Estimates for ideal, clean interfaces

Q: What does ML-predicted r2SCAN+rVV10 give for the HfH2(112) (I4/mmm)/SrMg(100) (Pm-3m) interface?
A: The work of separation is 1.94 J m⁻².

Task: estimate the ML-predicted r2SCAN+rVV10 result for the MgSiN2(010) (Pna21)/TmOI(001) (P4/nmm) interface.
Answer: work of separation 0.27 J m⁻²

Task: estimate the ML-predicted r2SCAN+rVV10 result for the Zr(0001) (P63/mmc)/LaCd(111) (Pm-3m) interface.
Answer: work of separation 2.26 J m⁻²

Task: estimate the ML-predicted r2SCAN+rVV10 result for the SrZrO3(001) (Pnma)/TeO3(01-12) (R-3c) interface.
Answer: work of separation 2.84 J m⁻²

Task: estimate the ML-predicted r2SCAN+rVV10 result for the TiRu(100) (Pm-3m)/GaAs(110) (F-43m) interface (remark: this method failed a lab check: work of separation).
Answer: work of separation 2.86 J m⁻²

Q: What does ML-predicted r2SCAN+rVV10 give for Im-3m Ra(110) on Im-3m Nb(110)?
A: The work of separation is 1.4 J m⁻².

Q: What does ML-predicted r2SCAN+rVV10 give for the NiS(11-20) (R3m)/ZnTiO3(10-14) (R-3) interface (remark: this method failed a lab check: work of separation)?
A: The work of separation is 0.59 J m⁻².

Task: estimate the ML-predicted r2SCAN+rVV10 result for the BiTi8O7(010) (Cmmm)/Nb(100) (Im-3m) interface.
Answer: work of separation 2.48 J m⁻²

Q: What does ML-predicted r2SCAN+rVV10 give for Fm-3m ScB12(110) on P63/mmc Ti2AlC(0001)?
A: The work of separation is 5.61 J m⁻².

Task: estimate the ML-predicted r2SCAN+rVV10 result for the LaS(100) (Fm-3m)/CdTe(100) (F-43m) interface (remark: this method failed a lab check: work of separation).
Answer: work of separation 0.88 J m⁻²

Q: What does ML-predicted r2SCAN+rVV10 give for the ScPd3(100) (Pm-3m)/Cu2CdSiTe4(001) (I-42m) interface (remark: this method failed a lab check: work of separation)?
A: The work of separation is 1.6 J m⁻².

Q: What does ML-predicted r2SCAN+rVV10 give for I41/amd Mo2N(101) on Pm-3m ScPt(110)?
A: The work of separation is 3.47 J m⁻².

Task: estimate the ML-predicted r2SCAN+rVV10 result for P4/mmm NbIr(110) on P6/mmm Li3N(11-20) (remark: this method failed a lab check: work of separation).
Answer: work of separation 3.13 J m⁻²

Q: What does ML-predicted r2SCAN+rVV10 give for the TiAl(101) (P4/mmm)/Pt(100) (Fm-3m) interface?
A: The work of separation is 5.8 J m⁻².

Q: What does ML-predicted r2SCAN+rVV10 give for Pbam Ca2SnO4(101) on P42/mnm MnF2(100)?
A: The work of separation is 0.98 J m⁻².

Q: What does ML-predicted r2SCAN+rVV10 give for the GaN(11-20) (P63mc)/Ba4Sb2O(001) (I4/mmm) interface?
A: The work of separation is 0.98 J m⁻².